Surrogate-model predictions (not calculations)

With ML-r²SCAN+U+rVV10, we obtain for Al2PuCl8 (C2/c) (remark: without LO-TO splitting) a highest-frequency Γ mode without LO–TO splitting of 528 1/cm.

With ML-r2SCAN meta-GGA, we obtain for Ti6Ru16Ge7 (Fm-3m) (remark: without LO-TO splitting) a highest-frequency Γ mode without LO–TO splitting of 318 1/cm.

With ML-r2SCAN meta-GGA, we obtain for KNa2NpO4 (Fmmm) (remark: without LO-TO splitting) a highest-frequency Γ mode without LO–TO splitting of 625 1/cm.

With ML-r²SCAN+rVV10, we obtain for SrSiS3 (Cmce) (remark: without LO-TO splitting) a highest-frequency Γ mode without LO–TO splitting of 618 1/cm.

Calculations on Y4ZrSc2SnN2O10 (P-1) with ML-r2SCAN meta-GGA (remark: without LO-TO splitting) yield a highest-frequency Γ mode without LO–TO splitting of 714 1/cm.

With ML-r²SCAN+rVV10, we obtain for SbOF (P21/m) (remark: without LO-TO splitting) a highest-frequency Γ mode without LO–TO splitting of 672 1/cm.

Calculations on HgPdF4 (P21/c) with ML-PBEsol+U (remark: without LO-TO splitting) yield a highest-frequency Γ mode without LO–TO splitting of 497 1/cm.

Calculations on KHI2 (Immm) with ML-r²SCANh (remark: without LO-TO splitting) yield a highest-frequency Γ mode without LO–TO splitting of 940 1/cm.

With ML-r2SCAN meta-GGA, we obtain for HgAs2 (Pna21) (remark: without LO-TO splitting) a highest-frequency Γ mode without LO–TO splitting of 257 1/cm.

With ML-r²SCANh, we obtain for KBaZnInO4 (I-4) (remark: without LO-TO splitting) a highest-frequency Γ mode without LO–TO splitting of 630 1/cm.

Calculations on AgGe2AsS6 (C2/c) with ML-r2SCAN meta-GGA (remark: without LO-TO splitting) yield a highest-frequency Γ mode without LO–TO splitting of 430 1/cm.

Calculations on BaZnAl2S5 (P21) with ML-r²SCAN+rVV10 (remark: without LO-TO splitting) yield a highest-frequency Γ mode without LO–TO splitting of 506 1/cm.

With ML-r²SCANh, we obtain for RbReO4 (I41/a) (remark: without LO-TO splitting) a highest-frequency Γ mode without LO–TO splitting of 1007 1/cm.

With ML-r2SCAN meta-GGA, we obtain for LaYSi3O9 (R3m) (remark: without LO-TO splitting) a highest-frequency Γ mode without LO–TO splitting of 1077 1/cm.

Calculations on Sm3ReO7 (Amm2) with ML-r2SCAN meta-GGA (remark: without LO-TO splitting) yield a highest-frequency Γ mode without LO–TO splitting of 796 1/cm.

Calculations on Cu16GaB15S32 (P-4) with ML-r²SCANh (remark: without LO-TO splitting) yield a highest-frequency Γ mode without LO–TO splitting of 713 1/cm.

Calculations on IrP2 (P21/c) with ML-r2SCAN meta-GGA (remark: without LO-TO splitting) yield a highest-frequency Γ mode without LO–TO splitting of 530 1/cm.

Calculations on Y2Ru2O7 (Fd-3m) with ML-r2SCAN meta-GGA (remark: without LO-TO splitting) yield a highest-frequency Γ mode without LO–TO splitting of 699 1/cm.

With ML-r²SCAN+rVV10, we obtain for CsTl3Sn4S6 (P-1) (remark: without LO-TO splitting) a highest-frequency Γ mode without LO–TO splitting of 314 1/cm.

With ML-r2SCAN meta-GGA, we obtain for La2Ag5GeAs6 (C2/m) (remark: without LO-TO splitting) a highest-frequency Γ mode without LO–TO splitting of 252 1/cm.

With ML-r²SCAN+rVV10, we obtain for FeTiAsSe2 (I4/mmm) (remark: without LO-TO splitting) a highest-frequency Γ mode without LO–TO splitting of 312 1/cm.

Calculations on LuMgAlO4 (Pnma) with ML-r2SCAN meta-GGA (remark: without LO-TO splitting) yield a highest-frequency Γ mode without LO–TO splitting of 795 1/cm.

With ML-r2SCAN meta-GGA, we obtain for Ti6Pd7Al16 (Fm-3m) (remark: without LO-TO splitting) a highest-frequency Γ mode without LO–TO splitting of 401 1/cm.

With ML-r²SCANh, we obtain for SrTe3 (P-421m) (remark: without LO-TO splitting) a highest-frequency Γ mode without LO–TO splitting of 170 1/cm.

With ML-r²SCAN+U, we obtain for barium manganese niobate (P-3m1) (remark: without LO-TO splitting) a highest-frequency Γ mode without LO–TO splitting of 797 1/cm.

With ML-PBEsol+U, we obtain for In7FeIr4O20 (Pna21) (remark: without LO-TO splitting) a highest-frequency Γ mode without LO–TO splitting of 724 1/cm.

Calculations on Co3Al2Si3O12 garnet with ML-r²SCAN+U (remark: without LO-TO splitting) yield a highest-frequency Γ mode without LO–TO splitting of 1044 1/cm.

With ML-r²SCAN+rVV10, we obtain for Sr2GeTe2SeS (P-1) (remark: without LO-TO splitting) a highest-frequency Γ mode without LO–TO splitting of 357 1/cm.

Calculations on ordered Ba0.5Sr0.5ZnF4 (I-4) with ML-r2SCAN meta-GGA (remark: without LO-TO splitting) yield a highest-frequency Γ mode without LO–TO splitting of 470 1/cm.

Calculations on Ba2InPaO6 (R-3) with ML-r2SCAN meta-GGA (remark: without LO-TO splitting) yield a highest-frequency Γ mode without LO–TO splitting of 748 1/cm.

With ML-r2SCAN meta-GGA, we obtain for MgIn2SiAs4 (I-42m) (remark: without LO-TO splitting) a highest-frequency Γ mode without LO–TO splitting of 384 1/cm.

With ML-r2SCAN meta-GGA, we obtain for LiMoO2(AsO4) (P-1) (remark: without LO-TO splitting) a highest-frequency Γ mode without LO–TO splitting of 987 1/cm.